{"formula": "Pb(111) on SrMoO4(001) (scheelite structure)", "xc": "ML-r2SCAN+rVV10", "remark": "this method failed a lab check", "separation work [J/m^2]": 0.34}
{"formula": "monoclinic ZnHgSe2", "sg": "#15", "xc": "ML-r2SCAN", "static dielectric constant κ": 13.2}
{"formula": "Zn2GaVN4", "sg": "Pbca", "case": "(211) surface", "xc": "ML-r2SCAN", "ionisation energy [eV]": 5.26}
{"formula": "orthorhombic CaAl2O4 (calcium monoaluminate)", "sg": "#63", "xc": "ML-r2SCAN", "electron band mass [mₑ]": 0.52}
{"formula": "In0.25Ga0.75As0.5625P0.4375/AlAsP (68.75% P) heterostructure, coherently strained to (001)-oriented AlAs0.875Sb0.125", "xc": "ML-HSE06 + SOC", "remark": "this method failed a lab check", "conduction band discontinuity ΔE_c (positive if higher in the second layer) [eV]": -0.13}
{"formula": "triclinic BaBi2ZnO5", "sg": "#1", "xc": "ML-r2SCAN+U", "formation energy per atom [eV/atom]": -1.78}
{"formula": "hexagonal LiZnF3", "sg": "#174", "case": "at 300 K", "xc": "ML-r2SCAN", "isotopically pure lattice thermal conductivity [W/(m K)]": 4.4}
{"formula": "Si(001) covered by MgIr2, with segregated F", "xc": "ML-r2SCAN with HSE06 band edges", "remark": "this method failed a lab check", "electron injection barrier [eV]": 0.60}
{"formula": "monoclinic C6H16Cl4MnN2", "sg": "#11", "xc": "ML-r2SCAN", "high-frequency dielectric constant ε_∞ (r2SCAN)": 2.62}
{"formula": "K3YTa2O8", "sg": "P-1", "xc": "ML-r2SCAN", "remark": "without LO-TO splitting", "highest Γ-point phonon frequency [cm-1]": 895}
{"formula": "monoclinic ZrCo3Ge2", "sg": "#12", "xc": "ML-r2SCAN", "electrical resistivity at 300 K [micro-ohm cm]": 83}
{"formula": "BaPb2HgF8", "sg": "Pmmm", "xc": "ML-r2SCAN", "electron band mass [mₑ]": 0.94}
{"formula": "Te in the Al matrix (T = 700 K)", "xc": "ML-r2SCAN", "free energy of grain boundary segregation [eV]": -1.08}
{"formula": "EuGd3S4", "sg": "R-3m", "xc": "ML-r2SCAN", "bulk modulus B [GPa]": 82}
{"formula": "monoclinic Ba5Pb5Se4S6", "sg": "#14", "xc": "ML-r2SCAN", "remark": "without LO-TO splitting", "highest Γ-point phonon frequency [cm-1]": 249}
{"formula": "V(110)/N-ended Ta2N(−12−11)", "xc": "ML-r2SCAN+rVV10", "remark": "this method failed a lab check", "separation work [J/m^2]": 4.69}